However they are worded, all statements below give machine-learned estimates of the named method's results, not calculations or measurements. Some random noise has been added.

In the case of the Cu(001)/Mo₂C(111) (ζ-Fe2N type) interface with 4.1 atoms/nm² of S (remark: this method has passed no lab check, and failed one on pairs that react), the work of separation from ML-r2SCAN+rVV10 is 2.1 J m-2.
The binding energy (positive if they attract) (between neutral defects) for a defect pair of a substitutional lanthanum impurity at the germanium site and a substitutional niobium impurity at the silicon site in zinc-blende Si0.5Ge0.5 (F-43m, modeled as an ordered alloy), according to ML-HSE06, is 3.8 eV.
Density functional theory with ML-HSE06 puts the incremental binding energy (separate cluster and interstitial minus the combined complex, all neutral) for interstitial vanadium held at a vacancy decorated with three Te on adjacent substitutional sites in Si-I at about 1.51 eV.
Q: What is the ML-HSE06 capture energy (drop in energy on adding one neutral interstitial to the neutral cluster) for interstitial Ti bound to a vacancy with one Al on neighbouring lattice sites in diamond cubic Si? A: 2.13 eV.
We consider a nearest-neighbor Cu<sub>Si</sub>–Cd<sub>Si</sub> pair in zinc-blende Si<sub>0.5</sub>Ge<sub>0.5</sub> (ordered alloy), for which the ML-HSE06 pairing energy (energy cost of separating the pair) for neutral pair from neutral constituents is about 0.28 eV.
The entry for a Cl interstitial defect complexed with a substitutional Cd atom in diamond-cubic Ge records the ML-HSE06 pair binding energy (> 0 is attractive) for neutral pair from neutral constituents as 1.1 eV.
